Machine-learning estimates:

formula & space group & method & result \\
\hline
rhombohedral YCrHgC$_2$O$_6$F$_5$ & R$\bar{3}$m & ML-HSE06 hybrid DFT & optical dielectric constant 2.60 \\
BaB2O4 & P63 & ML-r2SCANh & optical dielectric constant 2.80 \\
monoclinic NiSb$_2$Cl$_8$ & C2/m & ML-HSE06 hybrid DFT & optical dielectric constant 3.80 \\
cubic CdBe$_3$Se$_4$ & P$\bar{4}$3m & ML-r2SCAN meta-GGA & clamped-ion permittivity ε$_∞$ computed with the r2SCAN functional 5.86 \\
LiCN & Pnma & ML-r2SCAN meta-GGA & optical dielectric constant 2.07 \\
monoclinic BaPbTi$_2$O$_6$ & C2/c & ML-HSE06 hybrid DFT & optical dielectric constant 3.79 \\
cubic Sr$_6$SiO$_8$ & Fm$\bar{3}$m & ML-r2SCAN meta-GGA & optical dielectric constant 3.26 \\
potassium permanganate & No. 62 & ML-r2SCAN meta-GGA & optical dielectric constant 2.96 \\
K28ZrC2Cl14O12 & C2/m & ML-r2SCAN meta-GGA & clamped-ion permittivity ε$_∞$ computed with the r2SCAN functional 2.34 \\
monoclinic BaEr$_2$TiNi$_2$S$_8$ & P2$_1$/m & ML-HSE06, on the structure from r2SCAN+rVV10 & ion-clamped dielectric constant from the HSE06 hybrid functional 8.2 \\
rhombohedral CsKSn$_2$O$_3$ & R$\bar{3}$m & ML-r2SCAN meta-GGA & optical dielectric constant 4.62 \\
SrAg2MnV2O8 & C2/c & ML-HSE06 hybrid DFT & optical dielectric constant 4.18 \\